Neural-network predictions for possibly hypothetical materials.

According to ML-r²SCAN, Sr2Co12Bi7 (P-6) has a lead of parallel spins over the best other order of 8 meV per magnetic atom.
According to ML-r2SCAN shifted to the HSE06 gap, SrMnOSe (Cmc2_1) has an efficiency of an ideal solar cell 0.5 μm thick by direct absorption of 1.5 %.
According to ML-r2SCAN+rVV10, MoO2(−101) covered by Rh(001) has a spacing of 1.45 Å.
At the ML-r2SCAN + spin-orbit coupling level, Cs2RuBr2F4 (Fmmm) shows a r2SCAN gap with the coupling of 0.70 eV.
According to ML-r2SCAN+rVV10, WMoSeS3 (P-6m2) has a bulk over shear modulus of 1.41.
At the ML-r²SCAN level, Ni3Co8Ga5 (R-3m) shows a log moment slope with log volume of 1.37.
According to ML-r2SCAN+rVV10, Al2Te2S (I4_1md) has a vibrational free energy (200 K) of 10.8 meV/atom.
At the ML-r2SCAN+rVV10 level, a V5Si3(100) (I4/mcm)/GeTe(11-20) (R3m) junction shows a shortest distance across of 2.36 Å.